Estimated by a model fitted to DFT

bulk hexagonal BN, complex of Mo in place of one B atom and an extra, interstitial Li atom
functional: estimated HSE06
remark: shallow levels aren't counted
+3/+2 thermodynamic level (from VBM): 0.52 eV

2H-MoS2 [P63/mmc], 1NN complex of substitutional N on the S site with one As atom in place of a host S atom
functional: surrogate HSE06
remark: shallow levels aren't counted
energy of the 0/-1 transition above the valence band top: 0.55 eV

alpha-Al2O3 [R-3c], Si_Al-Te_O complex
functional: ML-estimated HSE06
remark: shallow levels aren't counted
+5/+4 level relative to the VBM: 0.27 eV

hafnon (HfSiO4), complex of Hf at a site normally held by O and the Zr_Si substitutional defect at nearest-neighbour separation
functional: ML-HSE06
remark: shallow levels aren't counted
ε(+1/0) above the valence band maximum: 4.31 eV

orthorhombic Si2N2O, Hf substituting for Si and the Cu-on-Si substitution side by side
functional: ML-predicted HSE06
remark: shallow levels aren't counted
0/-1 thermodynamic level (from VBM): 1.15 eV

diamond cubic Si [Fd-3m], interstitial Cr with one H atom in an interstitial position as its nearest neighbour
functional: ML-estimated HSE06
remark: shallow levels aren't counted
E(+1/0) − E_VBM: 0.24 eV

β-Ga2O3 [C2/m], Ca_Ga-Sn_Ga pair
functional: surrogate HSE06
remark: shallow levels aren't counted
+1/0 level, VBM-referenced: 0.48 eV

α-quartz SiO2, V_Si defect and interstitial F side by side
functional: estimated HSE06
remark: shallow levels aren't counted
-1/-3 level relative to the VBM: 5.03 eV